Rough figures, taken from calculations and perturbed at random

Compound; Space group; Case; Functional; Remark; Result
YF3; Pnma; Ti migration by the interstitial mechanism, orthorhombic, charge +2, unpaired electrons: 2; approximate hybrid DFT (HSE06); -; migration energy along [0 1 0] 1.28 eV
gallium phosphide (GaP); -; Sc–vacancy pair moving on the Ga sublattice, triply negative; approximate hybrid DFT (HSE06); -; barrier to long-range migration in three dimensions 1.9 eV
cadmium telluride (CdTe); -; Cu hopping between interstitial positions, singly positive; approximate DFT (r2SCAN); -; barrier to long-range migration in three dimensions 0.7 eV
gallium nitride (GaN); -; Sn hopping between interstitial positions, doubly positive; approximate DFT (r2SCAN); -; E_m in the (0 0 1) plane 1.26 eV
silicon carbide (SiC); F-43m; W hopping between interstitial positions, 3C, singly positive, unpaired electrons: 1; approximate DFT (r2SCAN); -; barrier to long-range migration in three dimensions 1.36 eV
zirconium nitride (ZrN); Fm-3m; Nb–vacancy pair moving on the Zr sublattice, rock-salt; approximate DFT (r2SCAN); -; barrier to long-range migration in three dimensions 4.61 eV
GaAs; F-43m; B migration by the interstitial mechanism, zinc-blende, charge +1; approximate DFT (r2SCAN); -; barrier to long-range migration in three dimensions 0.15 eV
iridium (Ir); -; Mn–vacancy pair moving on the Ir sublattice; approximate DFT (r2SCAN); -; barrier to long-range migration in three dimensions 2.11 eV
aluminum oxide (Al2O3); C2/m; Ag hopping between interstitial positions, θ-phase, singly positive; approximate hybrid DFT (HSE06); The lowest form's or the saddle's largest moves, in the smaller cell and then in HSE06, add up to over 0.8 Å, so HSE06's value is less sure; migration energy along [0 1 0] 0.08 eV
indium(III) oxide (In2O3); Ia-3; Pd hopping between interstitial positions, bixbyite, doubly positive, unpaired electrons: 2; approximate DFT (r2SCAN); "The lowest form's or the saddle's largest moves, in the smaller cell and then in HSE06, add up to over 0.8 Å, so HSE06's value is less sure; If the spin changes on the way, to 0 unpaired electrons, the barrier in r2SCAN could be as low as 1.35 eV; If the spin changes on the way, to 0 unpaired electrons, the barrier in HSE06 could be as low as 1.25 eV"; barrier to long-range migration in three dimensions 1.58 eV
yttria (Y2O3); Ia-3; Pd hopping between interstitial positions, bixbyite, net charge 0; approximate hybrid DFT (HSE06); -; barrier to long-range migration in three dimensions 0.12 eV
ordered Si0.5Ge0.5; F-43m; Mn hopping between interstitial positions, ordered zinc-blende, singly positive, unpaired electrons: 4; approximate DFT (r2SCAN); -; barrier to long-range migration in three dimensions 0.3 eV
lanthana (La2O3); P-3m1; Al hopping between interstitial positions, hexagonal, singly positive; approximate DFT (r2SCAN); The lowest form's or the saddle's largest moves, in the smaller cell and then in HSE06, add up to over 0.8 Å, so HSE06's value is less sure; E_m in the (0 0 1) plane 1.38 eV
molybdenum (Mo); -; Ag–vacancy pair moving on the Mo sublattice; approximate DFT (r2SCAN); -; barrier to long-range migration in three dimensions 1.78 eV
hafnium silicate (HfSiO4); I41/amd; Fe hopping between interstitial positions, zircon-type, net charge 0, unpaired electrons: 2; approximate hybrid DFT (HSE06); -; migration energy along [0 0 1] 0.39 eV
germania (GeO2); P42/mnm; Cu hopping between interstitial positions, rutile, singly positive; approximate DFT (r2SCAN); -; migration energy along [0 0 1] 0.13 eV
zinc oxide (ZnO); -; Ti hopping between interstitial positions, net charge +4; approximate DFT (r2SCAN); In r2SCAN a form with the displaced host atom further from the guest, or the host further rearranged, lies up to 0.5 eV below the lowest compact form; E_m in the (0 0 1) plane 1.35 eV
MgO; Fm-3m; Ca migration by the interstitial mechanism, rock-salt, charge +2; approximate DFT (r2SCAN); "r2SCAN's barrier changed by -0.37 eV from the smaller supercell to the larger, so it may not be converged in the cell's size; In r2SCAN a form with the displaced host atom further from the guest, or the host further rearranged, lies up to 0.2 eV below the lowest compact form"; barrier to long-range migration in three dimensions 2.17 eV
Cu2O; Pn-3m; H migration by the interstitial mechanism, cuprite, charge -1; approximate DFT (r2SCAN); The lowest form's or the saddle's largest moves, in the smaller cell and then in HSE06, add up to over 0.8 Å, so HSE06's value is less sure; barrier to long-range migration in three dimensions 0.27 eV
zinc sulphide (ZnS); F-43m; O hopping between interstitial positions, zinc-blende, doubly negative; approximate DFT (r2SCAN); -; barrier to long-range migration in three dimensions 1.64 eV